ML estimates for materials that may not exist (not simulated directly):

Hf$_3$Gd$_4$O$_{12}$ in P$\bar{1}$ | ML-r2SCAN and HSE06 | double refraction: 0.037
AgPbTe$_2$ in P4mm | ML-r2SCAN+rVV10 | spectral extent of optical hyperbolicity: 0.136 eV
amorphous B52Al29W19 | ML-r²SCAN (remark: a learned potential made the glass) | average nearest-neighbor bond length: 2.385 Å
Ga$_6$Sn$_6$Ge$_6$Mo$_3$N$_{28}$ in C2/c | ML-r²SCAN | second-order elastic constant C$_{12}$: 120 GPa
Sm2TiMn3Ge4 in P-4m2 | ML-r²SCAN | elastic modulus: 138 GPa
Co$_5$VTi$_2$LiSe$_{12}$ in Pmma | ML-r²SCAN | spontaneous magnetization: 0.015 T
PdCr$_4$MnSr$_4$O$_{16}$ in P1 | ML-r2SCAN+U | largest phonon band gap: 36 cm^-1
AgLa$_2$N in Cmcm | ML-r²SCAN | α$_s$ (opaque sample): 49.6 %